Learned estimates of DFT results for real and hypothetical materials:

When NaAu3La4Co12 in #166 is calculated with ML-DFT (r2SCAN), the bulk modulus is 97 GPa. When LaVF5 in #15 is calculated with ML-r2SCAN+U, the bulk modulus is 78 GPa. When Sc5CoAl4 in #123 is calculated with ML-DFT (PBEsol), the bulk modulus is 87 GPa. When La4Mg2Zr3Al3Pd8 in #43 is calculated with ML-DFT (r2SCAN), the bulk modulus is 92 GPa. We ran ML-DFT (r2SCAN) on Y14AlNi in #123 and found that its bulk modulus is 43 GPa. We ran ML-r2SCAN+U on CaGdMn2O5 in #166 and found that its bulk modulus is 143 GPa. When HgS2 in Pnnm is calculated with ML-DFT (r2SCAN), the bulk modulus is 34 GPa. We ran ML-DFT (r2SCAN) on Mn3GaNiAu2 in Pmc21 and found that its bulk modulus is 120 GPa. We ran ML-r2SCAN+U on YMn3Co2BiO11 in #26 and found that its bulk modulus is 182 GPa. We ran ML-DFT (r2SCAN) on FeSn64 in P-43m and found that its bulk modulus is 44 GPa. We ran ML-DFT (r2SCAN) on Hf2Mn in #164 and found that its bulk modulus is 93 GPa. When Zr2AlSi in Amm2 is calculated with ML-DFT (r2SCAN), the bulk modulus is 128 GPa. When Mg6Mn2ZnCd3Te12 in #6 is calculated with ML-r2SCAN+rVV10, the bulk modulus is 41 GPa. We ran ML-DFT (r2SCAN) on Zn4Pd3V in #51 and found that its bulk modulus is 141 GPa. We ran ML-DFT (PBEsol) on CaMg3TePd10 in #6 and found that its bulk modulus is 126 GPa. When Ba2YAlSe5 in #36 is calculated with ML-r2SCAN+rVV10, the bulk modulus is 41 GPa. We ran ML-DFT (r2SCAN) on Ca2Mg3Zn in #166 and found that its bulk modulus is 35 GPa. When antimony(III) telluride in #11 is calculated with ML-r2SCAN+rVV10, the bulk modulus is 27 GPa. When Ca2GeSe4 in #8 is calculated with ML-r2SCAN+rVV10, the bulk modulus is 33 GPa. We ran ML-DFT (PBEsol) on Ca11AgAl6B60 in P4/mmm and found that its bulk modulus is 142 GPa. We ran ML-DFT (r2SCAN) on Ba2ZrZnGe2Pt4 in #160 and found that its bulk modulus is 86 GPa. We ran ML-DFT (r2SCAN) on Hf5N2 in R-3m and found that its bulk modulus is 168 GPa. We ran ML-DFT (r2SCAN) on MgTiSb2O8 in #35 and found that its bulk modulus is 197 GPa. When AgAu3F10 in P1 is calculated with ML-r2SCAN+U, the bulk modulus is 24 GPa.